Surrogate-model predictions

- TiSi₂(010) [Cmcm] grown on ZrRu(100): estimated r2SCAN+rVV10 separation work 5.1 J/m²
- Ca(001) on Ti-ended PbTiO3(100) (tetragonal perovskite structure): estimated r2SCAN+rVV10 (remark: this method failed a lab check: a work of adhesion's change between two substrates) ideal work of separation (W_sep) 2.6 J/m²
- Ti(0001) grown on NdHg(111): estimated r2SCAN+rVV10 separation work 2.8 J/m²
- RuAl(110) on a ZnTiO₃(101̄4) substrate: estimated r2SCAN+rVV10 (remark: this method failed a lab check: a work of adhesion's change between two substrates) ideal work of separation (W_sep) 1.7 J/m²